Estimates for ideal, clean interfaces

Q: What does ML-estimated r2SCAN+rVV10 give for P63/mmc NiSb(0001) on Cmcm NiB(111)?
A: The work per unit area to separate the interface into two free surfaces is 3.31 J/m^2.

Task: estimate the ML-estimated r2SCAN+rVV10 result for RbO(011) on a Mg2GeO4(111) substrate.
Answer: work per unit area to separate the interface into two free surfaces 0.79 J/m^2